Estimates for ideal, clean interfaces

With ML-predicted r2SCAN+rVV10, we obtain for a film of CrB$_{4}$(101) on La$_{2}$Sn$_{2}$O$_{7}$(100) (remark: this method failed a lab check: work of separation) an ideal work of separation of 1.7 J/m2.
Calculations on a film of AuSn(10$\bar{1}$1) on RbCl(100) with ML-predicted r2SCAN+rVV10 (remark: this method failed a lab check: work of separation) yield an ideal work of separation of 0.4 J/m2.
With ML-predicted r2SCAN+rVV10, we obtain for a film of TaB(111) on NbC(100) an ideal work of separation of 3.1 J/m2.
Calculations on the Cd(0001)–rock salt-type HfC(110) interface with ML-predicted r2SCAN+rVV10 (remark: this method has passed no lab check, and failed one on pairs that react) yield an ideal work of separation of 2.5 J/m2.
Calculations on a film of TiB(001) on AgYTe$_{2}$(001) with ML-predicted r2SCAN+rVV10 (remark: this method failed a lab check: work of separation) yield an ideal work of separation of 1.8 J/m2.
With ML-predicted r2SCAN+rVV10, we obtain for a film of Au(111) on MgWO$_{4}$(110) (remark: this method failed a lab check: work of separation) an ideal work of separation of 0.5 J/m2.
With ML-predicted r2SCAN+rVV10, we obtain for Au(111) on Mo2B(101) (CuAl2 structure) (remark: this method has passed no lab check, and failed one on pairs that react) an ideal work of separation of 3.2 J/m2.
With ML-predicted r2SCAN+rVV10, we obtain for a film of PtSi(100) on CsAu(100) (remark: this method failed a lab check: work of separation) an ideal work of separation of 1.3 J/m2.
Calculations on F-43m BeS(110) on Ia-3 In2O3(110) with ML-predicted r2SCAN+rVV10 yield an ideal work of separation of 2.3 J/m2.
Calculations on the Hf(0001)–thortveitite-type Y$_{2}$Si$_{2}$O$_{7}$(110) interface with ML-predicted r2SCAN+rVV10 (remark: this method failed a lab check: a work of adhesion's change between two substrates) yield an ideal work of separation of 1.6 J/m2.
With ML-predicted r2SCAN+rVV10, we obtain for a film of Fe$_{4}$N(100) on YGe(001) an ideal work of separation of 2.8 J/m2.
With ML-predicted r2SCAN+rVV10, we obtain for a film of Pt$_{2}$Ge(10$\bar{1}$1) on hexagonal La(0001) an ideal work of separation of 3.9 J/m2.
Calculations on a film of InBO$_{3}$(10$\bar{1}$1) on GaPO$_{4}$(10$\bar{1}$0) with ML-predicted r2SCAN+rVV10 yield an ideal work of separation of 1.6 J/m2.
Calculations on Fm-3m HfB12(100) on P-43m Cu3TaS4(110) with ML-predicted r2SCAN+rVV10 (remark: this method failed a lab check: work of separation) yield an ideal work of separation of 1.2 J/m2.
Calculations on a film of CaTiO$_{3}$(010) on tetragonal BaTiO$_{3}$(110) with ML-predicted r2SCAN+rVV10 yield an ideal work of separation of 0.9 J/m2.
With ML-predicted r2SCAN+rVV10, we obtain for a film of TaN(11$\bar{2}$0) [P$\bar{6}$2m] on SrBi$_{2}$O$_{4}$(100) (remark: this method failed a lab check: work of separation) an ideal work of separation of 0.5 J/m2.